Learned estimates of DFT results for possibly hypothetical materials.

| Crystal | Symmetry | Case | Method | Remark | Result |
|---|---|---|---|---|---|
| Mo0.53Fe0.36B0.11 metallic glass | - | - | ML-r²SCAN | a learned potential made the glass; the modulus is about 15% above a fully relaxed glass's | Young's modulus E 166 GPa |
| K3RbNa2Al2O6 | R3 | - | ML-r²SCAN | - | formation energy per atom -2.17 eV atom⁻¹ |
| AgMo(SO4)2 | Cmc2_1 | - | ML-r²SCAN+U | - | bulk modulus B_0 46.6 GPa |
| MgCaGe2As4 | I-4 | - | ML-r²SCAN and r²SCAN+rVV10 | - | electronic dielectric constant 10.4 |
| FrTeF5 | Pnma | - | ML-r²SCAN | - | hole effective mass m_p* 8.3 m_0 |
| Y2O3 | P-3m1 | substitutional Zr on the Y site, at the chemical potential limit most favorable to the defect | ML-r²SCAN with HSE06 band edges | further charges may be stable | E_form (E_F at midgap) -0.72 eV |
| PdSn2 | Pnnm | - | ML-r²SCAN | - | ω_p 5.20 eV |
| Gd2Ti2O7 (110) [Fd-3m]/As2Se3 (010) [P2_1/c] | - | - | ML-r²SCAN+rVV10 | this method failed a lab check | ideal work of separation 0.37 J/m^2 |